ML estimates (not first-principles results)

LaSi on top of O-terminated diamond(100)
functional: ML-DFT-r2SCAN
interface energy: -4.81 J/m²

RhO2 on top of CdS(10-10)
functional: ML-DFT-r2SCAN
interface energy: 0.21 J/m²

Zr5Pb3 on ZnTe(110)
functional: ML-DFT-r2SCAN
interface energy: 0.11 J/m²

MoNi4 on top of 3C-SiC(110)
functional: ML-DFT-r2SCAN
interface energy: 1.65 J/m²

Nb5Sb4 on ZnSe(110)
functional: ML-DFT-r2SCAN
interface energy: 0.89 J/m²

TiIr on top of diamond(110)
functional: ML-DFT-r2SCAN
interface energy: 3.25 J/m²

Ti3Pt on β-Ga2O3(001)
functional: ML-DFT-r2SCAN
interface energy: -3.09 J/m²

MgRh on CdS(000-1)
functional: ML-DFT-r2SCAN
interface energy: -0.14 J/m²

RhPb2 on AlSb(110)
functional: ML-DFT-r2SCAN
interface energy: 0.34 J/m²

TaV2 on top of AlGaAs2(001)
functional: ML-DFT-r2SCAN
interface energy: 0.40 J/m²

ScP on top of Ga2AsP(001)
functional: ML-DFT-r2SCAN
interface energy: 0.88 J/m²

Y2Au on InGaAs2(110)
functional: ML-DFT-r2SCAN
interface energy: -1.55 J/m²

NbCr2 on top of Si(100), with Bi segregation
functional: ML-DFT-r2SCAN
interface energy: 0.78 J/m²

ScGe on top of AlN(10-10)
functional: ML-DFT-r2SCAN
interface energy: 1.62 J/m²

ZrCo2 on top of 4H-SiC(0001)
functional: ML-DFT-r2SCAN
interface energy: 1.33 J/m²

PtSi on top of F-terminated diamond(110)
functional: ML-DFT-r2SCAN
interface energy: -3.42 J/m²

RhSn on AlGaN2(0001)
functional: ML-DFT-r2SCAN
interface energy: 1.75 J/m²

ZrNi3 on top of CdSe(000-1)
functional: ML-DFT-r2SCAN
interface energy: 0.50 J/m²

Ag3Sn on top of β-Ga2O3(-201)
functional: ML-DFT-r2SCAN
interface energy: 1.11 J/m²

VIr on Ga2AsP(001)
functional: ML-DFT-r2SCAN
interface energy: 1.06 J/m²

AuSn on ZnSe(001)
functional: ML-DFT-r2SCAN
interface energy: 0.64 J/m²

TaC on top of AlAs(001)
functional: ML-DFT-r2SCAN
interface energy: 1.46 J/m²

Mo3P on top of Ge(100)
functional: ML-DFT-r2SCAN
interface energy: 1.16 J/m²

RhBi on top of ZnO(000-1)
functional: ML-DFT-r2SCAN
interface energy: 1.19 J/m²